At the ML-r2SCAN meta-GGA level, Y₄SiB₄S(213̄0) surface [P6̄m2, hexagonal] shows a specific surface energy of 1.35 J/m2.

According to ML-r2SCAN+rVV10, CuPd(110) on SrSnO3(001) (orthorhombic perovskite structure) (remark: this method failed a lab check) has a work of separation (WoS) of 1.57 J/m2.

At the ML-r2SCAN+rVV10 level, amorphous Hf₀.₄₁Mg₀.₃₁Ta₀.₂₈Ox (remark: a learned potential made the glass) shows an elastic modulus (E) of 128 GPa.

At the ML model of a dielectric-dependent hybrid + SOC level, the interface of β-Al₀.₅Ga₁.₅O₃ with β-Al₁.₅In₀.₅O₃ on β-Al₀.₇₅In₀.₂₅GaO₃(001) (remark: this method failed a lab check) shows an E_v(first layer) - E_v(second layer) of 0.28 eV.

At the ML model of the study of a defect (r2SCAN+rVV10, against HSE06's band edges) level, a carbon interstitial (Cᵢ) in TbBi₃Se₆ [P2₁/m, monoclinic] (remark: further charges may be stable) shows a mid-gap defect formation energy in the most favourable chemical-potential limit of 3.79 eV.

According to ML-r2SCAN meta-GGA, Na₄Ti₂MoSO₁₂ [C2, monoclinic] has an effective hole mass of 7.7 mₑ.

According to ML-r2SCAN+rVV10, the cubic Xe(110)/cubic V₃Si(110) interface (remark: this method failed a lab check) has a work of interfacial separation of 0.46 J/m2.

According to ML-r2SCAN+rVV10 with HSE06 band edges, trigonal Co₂AlSi₂(011̄1) deposited on cubic RuS₂(100) (remark: this method failed a lab check) has a Schottky barrier Φ_n of 0.17 eV.

According to ML-HSE06 hybrid DFT, the (010) surface of CaHf2TeO8 [Cmmm] (from the bulk band edges) has an ionization potential (IP) of 8.07 eV.

According to ML-r2SCAN+rVV10, C9H10BrNO [Cc] has an estimated band gap of 3.47 eV.

According to ML-r2SCAN with HSE06 band edges, the Cd₂SeTe(110)–Ta₂Ni interface (remark: this method failed a lab check) has a Schottky barrier Φ_n of -0.29 eV.

According to ML-r2SCAN+D3, amorphous S₀.₄₈As₀.₃₅Ga₀.₀₉Sb₀.₀₈ (remark: a learned potential made the glass) has an estimated E_g excluding tail states of 1.67 eV.